Estimates, from a fitted model

For each compound: ML-estimated formation enthalpy [eV/atom]; ML-estimated heat conductivity [W/mK]; ML-estimated shear modulus [GPa]
O13 Tm1, -0.45, 1.4, 10.6
Na4HoMg3F13, -3.7, 2.3, 34.3
AsF3, -2.2, 1.3, 7.0
Au5 Ga3, -0.16, 33, 24.2
S3 Te1, 0.00, 1.6, 9.9
Be₀.₆Cd₀.₄As₂ (space group I4₁22), -0.14, 3.8, 34.2
Fe2 I6 O19 Sr1, -0.8, 1.7, 23.4